Estimated by a model fitted to DFT

| Compound | Method | Remark | Result |
|---|---|---|---|
| CsCl-type HoMg(100)/cubic CdS(110) interface | ML-r²SCAN+rVV10 | this method failed a lab check: work of separation | separation work 2.34 J/m2 |
| double perovskite Ca3WO6(010)/orthorhombic perovskite LaCrO3(100) interface | ML-r²SCAN+rVV10 | - | separation work 2.98 J/m2 |
| monoclinic Hf2Te(001)/rhombohedral perovskite LaCuO3(01-12) interface | ML-r²SCAN+rVV10 | - | separation work 4.84 J/m2 |
| Mo-terminated Mo3Si(110) covered by Re(0001) | ML-r²SCAN+rVV10 | this method has passed no lab check, and failed one on pairs that react | ideal work of separation (W_sep) 5.07 J/m2 |
| Pd(001) on NbSi2(11−21) (C40 structure) | ML-r²SCAN+rVV10 | this method has passed no lab check, and failed one on pairs that react | ideal work of separation (W_sep) 4.35 J/m2 |
| Pm-3m HoTl(110) on R-3c Zr3O(10-11) | ML-r²SCAN+rVV10 | - | separation work 2.63 J/m2 |
| I4/mmm Ca4Bi2O(001) on Pm-3m CsPbF3(110) | ML-r²SCAN+rVV10 | - | separation work 0.61 J/m2 |
| orthorhombic CaCl2(010)/4H SiC(10-10) interface | ML-r²SCAN+rVV10 | - | separation work 0.87 J/m2 |
| I4/mmm WSi2(001) on Pm-3m LaPb3(110) | ML-r²SCAN+rVV10 | - | separation work 1.93 J/m2 |
| orthorhombic CuSe2(010)/cubic TiNiSn(110) interface | ML-r²SCAN+rVV10 | this method failed a lab check: work of separation | separation work 2.14 J/m2 |
| tetragonal TiAl(001)/hexagonal Mg(0001) interface | ML-r²SCAN+rVV10 | - | separation work 2.7 J/m2 |
| Fm-3m Co(111) on P42/mnm CoGa3(100) | ML-r²SCAN+rVV10 | - | separation work 3.14 J/m2 |
| R-3m B(11-20) on Fd-3m Y2Ti2O7(110) | ML-r²SCAN+rVV10 | - | separation work 1.81 J/m2 |
| B2 NdZn(110)/cubic HoTl(100) interface | ML-r²SCAN+rVV10 | - | separation work 2.34 J/m2 |
| I-4 Ni3P(110) on I4/mmm WSi2(101) | ML-r²SCAN+rVV10 | - | separation work 3.2 J/m2 |
| cubic perovskite KMgH3(100)/monoclinic NdS2(100) interface | ML-r²SCAN+rVV10 | - | separation work 0.42 J/m2 |
| Mo5Si3(101) covered by Au(001) | ML-r²SCAN+rVV10 | this method has passed no lab check, and failed one on pairs that react | ideal work of separation (W_sep) 2.92 J/m2 |
| P42/mnm RuO2(110) on P6/mmm ZrB2(10-11) | ML-r²SCAN+rVV10 | - | separation work 3.06 J/m2 |
| hexagonal Zr5Ge3(10-10)/cubic Rb2Se(110) interface | ML-r²SCAN+rVV10 | this method failed a lab check: work of separation | separation work 1.04 J/m2 |
| SiO2(100) (P41212)/cubic RbAu(110) interface | ML-r²SCAN+rVV10 | - | separation work 1.82 J/m2 |
| cubic TiN(100)/MgCu2-type ZrW2(100) interface | ML-r²SCAN+rVV10 | - | separation work 2.68 J/m2 |
| hexagonal La(0001)/cubic HfRu(100) interface | ML-r²SCAN+rVV10 | - | separation work 4.25 J/m2 |
| MgCu2-type ZrW2(110)/trigonal MgBe2N2(0001) interface | ML-r²SCAN+rVV10 | this method failed a lab check: work of separation | separation work 1.95 J/m2 |
| tetragonal Sn(100)/monoclinic Cu6Sn5(110) interface | ML-r²SCAN+rVV10 | - | separation work 1.37 J/m2 |